Machine-learning estimates, not calculations

NbIr (110) on Pd₃S (001) | ML-r2SCAN+rVV10 | W_sep: 3.83 J m-2
F-43m ZnSe(110) on Fm-3m K2O(111) | ML-r2SCAN+rVV10 | W_sep: 0.24 J m-2
I41md TaP(101) on Pm-3m YbHg(111) | ML-r2SCAN+rVV10 | W_sep: 2.18 J m-2
Ni₃Ge (100) on SrCl₂ (111) | ML-r2SCAN+rVV10 (remark: this method failed a lab check: work of separation) | W_sep: 0.86 J m-2
Y₂BiO₂ (101) on tetragonal MoO₂ (100) | ML-r2SCAN+rVV10 | W_sep: 1.52 J m-2
I4/mcm W2B(101) on P4/mmm FeNi(001) | ML-r2SCAN+rVV10 | W_sep: 5.07 J m-2
HoTl (100) on La₃TaO₇ (100) | ML-r2SCAN+rVV10 (remark: this method failed a lab check: work of separation) | W_sep: 1.95 J m-2
Ta-terminated Ta₂AlC (0001) (211 MAX type) covered by La (111) | ML-r2SCAN+rVV10 (remark: this method has passed no lab check, and failed one on pairs that react) | W_sep: 3.13 J m-2
Co₂MnAl (100) on Th₂N₂Te (101) | ML-r2SCAN+rVV10 (remark: this method failed a lab check: work of separation) | W_sep: 1.69 J m-2
RuB₂ (100) on Zr₃GeO₈ (101) | ML-r2SCAN+rVV10 (remark: this method failed a lab check: work of separation) | W_sep: 2.18 J m-2
AlTi₄N₃ (0001) on TiC (100) | ML-r2SCAN+rVV10 | W_sep: 4.28 J m-2
Pnnm Ti2Se(010) on I4/mmm In(110) | ML-r2SCAN+rVV10 | W_sep: 2.06 J m-2
Ni₃Si (110) on Ni₂B (211) | ML-r2SCAN+rVV10 | W_sep: 4.4 J m-2
F-43m GaP(100) on R-3m LiCoO2(10-14) | ML-r2SCAN+rVV10 | W_sep: 1.16 J m-2
Hf₂N₂S (01-11) on cubic C (100) | ML-r2SCAN+rVV10 | W_sep: 2.3 J m-2
Fm-3m ScS(100) on Pnnm CaCl2(010) | ML-r2SCAN+rVV10 (remark: this method failed a lab check: work of separation) | W_sep: 0.3 J m-2
Ti₃Al (0001) on BiO₂ (100) | ML-r2SCAN+rVV10 (remark: this method failed a lab check: work of separation) | W_sep: 6.72 J m-2
P4/mmm MnPt(001) on Fm-3m SrSe(100) | ML-r2SCAN+rVV10 (remark: this method failed a lab check: work of separation) | W_sep: 1.12 J m-2
IrGe (001) on LaNi₂ (111) | ML-r2SCAN+rVV10 | W_sep: 3.16 J m-2
I4/mmm TiH2(101) on I-42d CdSiAs2(110) | ML-r2SCAN+rVV10 (remark: this method failed a lab check: work of separation) | W_sep: 1.18 J m-2
F-43m AlAs(110) on I4/mmm Sr3Ti2O7(001) | ML-r2SCAN+rVV10 | W_sep: 1.07 J m-2
Nb (110) on RbO (013) | ML-r2SCAN+rVV10 (remark: this method failed a lab check: work of separation) | W_sep: 0.31 J m-2
LaPb₃ (111) on TaN (10-10) (P-6m2) | ML-r2SCAN+rVV10 | W_sep: 1.2 J m-2
Pm-3m TiIr3(111) on F-43m GaN(111)A | ML-r2SCAN+rVV10 (remark: this method failed a lab check: work of separation) | W_sep: 4.24 J m-2